Calculated results with some random noise added

- silicon carbide [P63mc], sulfur–vacancy pair moving on the silicon sublattice, 4H, charge state -2: approximate DFT-r2SCAN migration energy in the (0 0 1) plane 4.73 eV
- calcium fluoride [Fm-3m], diffusion of interstitial hafnium, fluorite-type, charge state +2, unpaired electrons: 2: approximate DFT-HSE06 E_m (3D) 2.31 eV
- ordered In0.5Ga0.5As [P-4m2], diffusion of interstitial ruthenium, ordered zinc-blende, charge state +2: approximate DFT-r2SCAN (remark: At the highest saddle the closed shell isn't the lowest electronic state; If the spin changes on the way, to 2 unpaired electrons, the barrier in r2SCAN could be as low as 0.74 eV; If the spin changes on the way, to 2 unpaired electrons, the barrier in HSE06 could be as low as 0.81 eV) migration energy in the (0 0 1) plane 1.28 eV
- boron nitride [F-43m], diffusion of interstitial ruthenium, zinc-blende, charge state +1, unpaired electrons: 1: approximate DFT-r2SCAN E_m (3D) 1.95 eV
- ordered Si0.5Ge0.5 [F-43m], diffusion of interstitial vanadium, ordered zinc-blende, charge state 0, unpaired electrons: 1: approximate DFT-r2SCAN (remark: If the spin changes on the way, to 5 unpaired electrons, the barrier in r2SCAN could be as low as 0.89 eV; If the spin changes on the way, to 5 unpaired electrons, the barrier in HSE06 could be as low as 0.68 eV; If the spin changes on the way, to 3 unpaired electrons, the barrier in r2SCAN could be as low as 1.07 eV; If the spin changes on the way, to 3 unpaired electrons, the barrier in HSE06 could be as low as 0.86 eV) E_m (3D) 1.47 eV
- lanthanum aluminate [R-3c], diffusion of interstitial palladium, rhombohedral, charge state 0: approximate DFT-r2SCAN E_m (3D) 0.64 eV
- silica [P3221], diffusion of interstitial chromium, α-quartz, charge state +2, unpaired electrons: 4: approximate DFT-r2SCAN migration energy barrier along the [0 0 1] direction 0.71 eV
- gallium arsenide [F-43m], diffusion of interstitial sodium, zinc-blende, charge state +1: approximate DFT-HSE06 E_m (3D) 0.75 eV
- HfZrO4 [Pc], P migration by the interstitial mechanism, ordered ferroelectric, charge +5: approximate DFT-r2SCAN (remark: r2SCAN's barrier changed by -0.33 eV from the smaller supercell to the larger, so it may not be converged in the cell's size) migration energy barrier along the [1 0 0] direction 1.34 eV
- germanium [Fd-3m], phosphorus–vacancy pair moving on the germanium sublattice, diamond-cubic, charge state -1: approximate DFT-r2SCAN (remark: At the lowest form or the saddle a carrier is only weakly bound, and spreads over much of the supercell) E_m (3D) 0.84 eV
- hafnium silicate [I41/amd], chlorine–vacancy pair moving on the oxygen sublattice, zircon-type, charge state +1: approximate DFT-r2SCAN (remark: At the highest saddle the closed shell isn't the lowest electronic state) E_m (3D) 4.35 eV
- cuprous oxide [Pn-3m], diffusion of interstitial zinc, cuprite, charge state +2: approximate DFT-r2SCAN (remark: In r2SCAN a form with the displaced host atom further from the guest, or the host further rearranged, lies up to 0.1 eV below the lowest compact form; The lowest form's or the saddle's largest moves, in the smaller cell and then in HSE06, add up to over 0.8 Å, so HSE06's value is less sure) E_m (3D) 0.23 eV
- In2O3 [Ia-3], vanadium migration by the interstitial mechanism, bixbyite, charge +5: approximate DFT-r2SCAN E_m (3D) 1.69 eV
- GaN [P63mc], Ti migration by the interstitial mechanism, wurtzite, charge +2, unpaired electrons: 2: approximate DFT-HSE06 (remark: If the spin changes on the way, to 0 unpaired electrons, the barrier in r2SCAN could be as low as 1.26 eV; If the spin changes on the way, to 0 unpaired electrons, the barrier in HSE06 could be as low as 1.52 eV) migration energy in the (0 0 1) plane 2.13 eV
- beryllium oxide [P63mc], diffusion of interstitial gold, wurtzite, charge state +1: approximate DFT-HSE06 migration energy in the (0 0 1) plane 1.13 eV
- Si [Fd-3m], Mn migration by the interstitial mechanism, diamond-cubic, charge 0, unpaired electrons: 3: approximate DFT-r2SCAN (remark: The lowest form's or the saddle's largest moves, in the smaller cell and then in HSE06, add up to over 0.8 Å, so HSE06's value is less sure) E_m (3D) 0.29 eV
- zirconia [P21/c], fluorine–vacancy pair moving on the oxygen sublattice, monoclinic, charge state +3: approximate DFT-r2SCAN (remark: The guest and the vacancy have formal charges of one sign, so they may repel, and be kept together only by the definition) migration energy in the (1 0 0) plane 1.41 eV
- gallium phosphide [F-43m], diffusion of interstitial nitrogen, zinc-blende, charge state -1: approximate DFT-HSE06 E_m (3D) 2.39 eV
- gallium oxide [C2/m], diffusion of interstitial chromium, β-phase, charge state +3, unpaired electrons: 3: approximate DFT-r2SCAN (remark: In r2SCAN a form with the displaced host atom further from the guest, or the host further rearranged, lies up to 0.3 eV below the lowest compact form; By the program's test, r2SCAN's top is a crossing of two electronic states, and not a smooth saddle) migration energy barrier along the [0 0 1] direction 1.06 eV
- CoSi2 [Fm-3m], C migration by the interstitial mechanism, fluorite-type: approximate DFT-r2SCAN (remark: The final single points moved r2SCAN's barrier by -0.31 eV, so it depends on the k-points, or on which electronic state a run finds; In r2SCAN a form with the displaced host atom further from the guest, or the host further rearranged, lies up to 0.5 eV below the lowest compact form) E_m (along [0 1 1] and possibly other directions) 1.13 eV
- tungsten diselenide [P63/mmc], diffusion of interstitial boron, bulk 2H, charge state +1: approximate DFT-r2SCAN migration energy in the (0 0 1) plane 1 eV
- IGZO [P2/m], diffusion of interstitial magnesium, ordered crystalline, charge state +2: approximate DFT-r2SCAN migration energy barrier along the [0 1 0] direction 1.09 eV
- SrTiO3 [I4/mcm], Al migration by the interstitial mechanism, tetragonal, charge +3: approximate DFT-HSE06 E_m (3D) 0.25 eV
- La2O3 [P-3m1], Br migration by the interstitial mechanism, hexagonal, charge +1: approximate DFT-r2SCAN migration energy in the (0 0 1) plane 2.47 eV